Estimated by a model fitted to DFT

When tetragonal BiOCl(001) on rhombohedral BaTiO₃(112̄0) is calculated with surrogate r²SCAN+rVV10, the W_sep is 0.44 J/m2.
When rutile-type RuO₂(100) on MgCu2-type YNi₂(110) is calculated with surrogate r²SCAN+rVV10, the W_sep is 4.16 J/m2.
When I41/a SrZnF4(001) on Fd-3m La2Sn2O7(100) is calculated with surrogate r²SCAN+rVV10, the W_sep is 0.92 J/m2.
When scheelite-type CaWO₄(001) on orthorhombic CaTiO₃(010) is calculated with surrogate r²SCAN+rVV10, the W_sep is 1.5 J/m2.
When cubic LuMg(100) on orthorhombic Sn₂S₃(001) is calculated with surrogate r²SCAN+rVV10 (remark: this method failed a lab check: work of separation), the W_sep is 4.52 J/m2.
When hexagonal Nb₅N₆(101̄2) on tetragonal TiGa₃(101) is calculated with surrogate r²SCAN+rVV10, the W_sep is 2.8 J/m2.
When chalcopyrite CuBS₂(101) on t-HfO₂(001) is calculated with surrogate r²SCAN+rVV10, the W_sep is 0.84 J/m2.
When hexagonal Nb₄AlC₃(0001) on hexagonal Zn(0001) is calculated with surrogate r²SCAN+rVV10, the W_sep is 3.22 J/m2.
When Ni(001) on BaO-ended BaTiO3(001) (cubic perovskite structure) is calculated with surrogate r²SCAN+rVV10 (remark: this method failed a lab check: a work of adhesion's change between two substrates), the W_sep is 0.77 J/m2.
We ran surrogate r²SCAN+rVV10 on NaCl-type InTe(100) on hexagonal LaGa₂(0001) and found that its W_sep is 1.99 J/m2.
We ran surrogate r²SCAN+rVV10 on a La(001) coating on Hf-terminated aluminium diboride-type HfB₂(0001) (remark: this method has passed no lab check, and failed one on pairs that react) and found that its W_sep is 2.6 J/m2.
When cubic ScAl₃(110) on hexagonal CdS(101̄0) is calculated with surrogate r²SCAN+rVV10 (remark: this method failed a lab check: work of separation), the W_sep is 1.26 J/m2.